Properties predicted by machine learning for possibly hypothetical materials.

- tetragonal ordered Mg0.5Cd0.25Zn0.25S (space group I-42m), V_{Cd} center, in the growth limit that most favours this defect: ML-r2SCAN with HSE06 band edges (remark: further charges may be stable) energy of defect formation with the Fermi level at the gap centre 2.11 eV
- In0.25Al0.1875Ga0.5625As/GaP heterojunction (substrate: GaAs(001)): ML-HSE06 with spin–orbit coupling (remark: this method failed a lab check) CBO (GaP − In0.25Al0.1875Ga0.5625As) 0.05 eV